# ML estimates for possibly hypothetical materials (not simulated directly)

When Cu2InF6 (P-1) is calculated with ML-r2SCAN+U and HSE06, the static dielectric constant ε0 is 9.
We ran ML-r²SCAN on a dilute Ru solute in Mn (I-43m) and found that its solution enthalpy referenced to the pure solute element is -0.7 eV.
We ran ML-r²SCAN on Ca6IrTe2 (I-43m) and found that its average linear thermal expansivity at T = 300 K is 18 ppm/°C.
When LaRhSi3 (I4mm) is calculated with ML-r²SCAN, the Drude plasma frequency is 4.2 eV.
When Ca3Pd4Al4 (Pbam) is calculated with ML-r²SCAN, the estimated Eg is 0.0 eV.
We ran ML-r²SCAN on IrSr in contact with Al2O3, with 7 O/nm² at the interface (remark: a learned potential made the glass) and found that its unrelaxed work of separation is 2.2 J/m².
When ScCrAs2 (R-3m) is calculated with ML-r²SCAN, the estimated Eg is 0.0 eV.
We ran ML-r²SCAN on SiO2/HfO2 (amorphous, oxide dipole layer with Ce/Ga = 50/50) (remark: a learned potential made the glass; this method failed a lab check; the HfO2 is largely crystalline) and found that its ΔVth is -0.28 V.